Q: What does ML-DFT (r2SCAN) give for Ag3I6Sc (space group P31m, No. 157)?
A: The high-frequency dielectric constant ε∞ (r2SCAN) is 4.82.

Q: What does ML-DFT (r2SCAN) give for K2S2SeTh (space group C2/m, No. 12)?
A: The high-frequency dielectric constant ε∞ (r2SCAN) is 4.23.

Task: estimate the ML-HSE06, on the structure from r²SCAN result for HMo2O4 (space group P1, No. 1).
Answer: optical dielectric constant ε∞ calculated with HSE06 6.54

Q: What does ML-r²SCAN and r²SCAN+rVV10 give for F12Ge2Li3SrTl (space group P-1, No. 2)?
A: The optical dielectric constant is 2.45.